Estimates, from a fitted model

ML-estimated C11 [GPa]:
KI0.1Br0.9, 34
K2InAgCl6, 42
Be2SiGeO6, 260
LaPd4As12, 170
Mo3Sb6.45Te0.55 (Im-3m), 180
Cu2O4Si, 270
Ni3O4, 230
NiSb2N4, 130
SrN1.8Br0.2O6, 44
KHoO2, 200
Ca0.6Cu0.4O, 190
Cu0.79Co2.21O4, 280
Al0.4Sn0.6 (No. 194), 80
Mg54Cu23Pb23, 90
SmRu2B2C, 340
NaCdP (F-43m), 90
Mo0.08W0.92, 522
CsMg0.9Zn0.1Cl3, 42
PrZr2 (No. 139), 90
SeS2, 15
CoV, 250
Al0.8Os0.2 (Fm-3m), 240
P0.04Sb0.96, 90
YFe4Sb12, 170
Cu0.96Au0.04, 170
Cs7I15Pd2, 15
Ir0.89Nb0.11, 576
La6ZnSn7O24, 270
Cd0.5Hg0.5Te, 61
InAs0.8P0.2S4, 37
Dy2Zr2O7 pyrochlore, 310
Pr0.8Sm0.2, 52